{"compound": "C₂FeNaO₆", "space_group": "R3̄", "system": "T = 300 K", "method": "ML-r²SCAN+U", "lattice thermal conductivity κ_pure of isotopically pure material [W/(m K)]": 5}
{"compound": "(010)-oriented Br₂₀H₂₀N₅NaW₆ surface", "space_group": "Cm", "method": "ML-DFT-r2SCAN", "E_surf [J/m^2]": 0.1}
{"compound": "CuKPdS₅", "space_group": "P2₁/m", "method": "ML-DFT-r2SCAN", "κ_L (avg., isotopically pure, 300 K, r2SCAN-BTE) [W/(m K)]": 1.2}
{"compound": "non-crystalline Si₀.₈₂Y₀.₁₈O₁.₃₄₂N₀.₃₇₉", "method": "an ML model of a learned potential", "ρ [g cm⁻³]": 3.0}
{"compound": "cubic Mg₃N₂", "system": "lithium interstitial", "method": "ML-r²SCAN with HSE06 band edges", "remark": "further charges may be stable", "(+1/0) donor level above the valence band [eV]": 2.7}
{"compound": "non-crystalline Sb₂₂Ge₁₄Se₆₄", "method": "an ML model of a learned potential", "ρ [g cm⁻³]": 4.6}
{"compound": "Al₂P₄SnZn", "space_group": "I4̄", "method": "ML-DFT-r2SCAN", "r2SCAN high-frequency relative permittivity": 9}
{"compound": "O-terminated PdCoO₂(0001) (delafossite structure) with an Al(001) overlayer", "method": "ML-r²SCAN+rVV10", "remark": "this method failed a lab check", "interfacial cleavage energy [J/m^2]": 4.3}
{"compound": "In0.5Ga0.5As/In0.4375Al0.5625As0.375P0.625 on GaAs(001)", "method": "ML-HSE06 + spin-orbit coupling", "remark": "this method failed a lab check", "conduction-band edge of the second layer above that of the first layer [eV]": 0.6}
{"compound": "non-crystalline Si₀.₅₄Al₀.₂₈Ta₀.₁₈O₀.₉₉₅N₀.₆₃₆", "method": "ML-r²SCAN+rVV10", "remark": "a learned potential made the glass", "energy of formation ΔE_f [eV per atom]": -2.2}
{"compound": "Bi₂Mn₃Se₂", "space_group": "I2₁3", "method": "ML-DFT-r2SCAN", "remark": "without LO-TO splitting", "highest-frequency Γ mode without LO–TO splitting [1/cm]": 213}
{"compound": "Ge₃Ir₂O₁₂Si", "space_group": "P4̄2₁m", "method": "ML-r²SCAN+U", "estimated electronic band gap [eV]": 0.4}
{"compound": "amorphous Hf73Cu24La3 oxide", "method": "ML-DFT-r2SCAN", "remark": "a learned potential made the glass", "zero-frequency dielectric constant": 19}
{"compound": "Al₆BaN₄O₄", "space_group": "C2/c", "method": "ML-DFT-HSE06", "estimated electronic band gap [eV]": 4.8}
{"compound": "(101̄2)-oriented CGaTi₂ surface", "space_group": "P6₃/mmc", "method": "ML-DFT-PBEsol", "E_vac − E_F [eV]": 3.4}
{"compound": "(011̄5)-oriented S₃SrTe surface", "space_group": "R3̄m", "method": "ML-r²SCAN+rVV10", "E_surf [J/m^2]": 0.3}
{"compound": "Pb(111) on LaScO3(100) (orthorhombic perovskite structure)", "method": "ML-r²SCAN+rVV10", "remark": "this method failed a lab check", "interfacial cleavage energy [J/m^2]": 0.6}
{"compound": "Ba₂HfZn₃", "space_group": "Fmmm", "method": "ML-DFT-r2SCAN", "E_f [eV per atom]": -0.1}
{"compound": "AlAs₀.₇₅Sb₀.₂₅/Al₀.₉₃₇₅Ga₀.₀₆₂₅As₀.₆₂₅P₀.₃₇₅ heterostructure, pseudomorphic on InP(001)", "method": "ML-HSE06 + spin-orbit coupling", "remark": "this method failed a lab check", "conduction-band edge of the second layer above that of the first layer [eV]": -0.3}
{"compound": "LaPd5 on 6H-SiC(0001)", "method": "ML-r²SCAN with HSE06 band edges", "remark": "this method failed a lab check", "Schottky barrier to the conduction band [eV]": 1.2}
{"compound": "Mo", "space_group": "Pm3̄n", "system": "Ba at infinite dilution", "method": "ML-DFT-r2SCAN", "solution enthalpy referenced to the pure solute element [eV]": 6.3}
{"compound": "non-crystalline 74.1Ta₂O₅-14.3TiO₂-4.5Ga₂O₃-7.1WO₃ (mol%)", "method": "ML-DFT-r2SCAN", "remark": "a learned potential made the glass", "zero-frequency dielectric constant": 18}
{"compound": "GeHf₄Se₇Ti₄", "space_group": "P4mm", "method": "ML-DFT-r2SCAN", "E_f [eV per atom]": -1.2}
{"compound": "(010)-oriented O₇W₂Y₂ surface", "space_group": "P2₁/c", "method": "ML-r²SCAN+U+rVV10", "ionization potential [eV]": 4.3}
{"compound": "Pt₂B(0001) (P6₃/mmc)/MgTe(101̄0) (P6₃mc) stack", "method": "ML-r²SCAN+rVV10 with HSE06 band edges", "remark": "this method failed a lab check", "Schottky barrier to the conduction band [eV]": 1.7}
{"compound": "LaO₁₂Ra₃Ti₄", "space_group": "P6₃/mmc", "method": "ML-DFT-r2SCAN", "rigidity modulus [GPa]": 81}
{"compound": "Co₄FeMn₃Sb₂", "space_group": "I4/mmm", "method": "ML-DFT-r2SCAN", "rigidity modulus [GPa]": 74}
{"compound": "HfTi homobilayer", "method": "ML-r²SCAN+rVV10", "remark": "this method failed a lab check", "reversible work of separation per unit interface area [J/m^2]": 0.38}
{"compound": "LuB₂ contact on c-BN(001)", "method": "ML-DFT-r2SCAN", "energy per unit interface area [J/m^2]": 3.6}
{"compound": "Al₅Fe₇Ga₃La", "space_group": "Cmmm", "method": "ML-DFT-r2SCAN", "plasma frequency ω_p [eV]": 2.7}
{"compound": "C₁₅H₁₁BrO", "space_group": "Cc", "method": "ML-r²SCAN+rVV10", "m_e* [m₀]": 6}
{"compound": "O₅PSrV", "space_group": "C2/c", "method": "ML-r²SCAN+U", "m_h [m₀]": 2.0}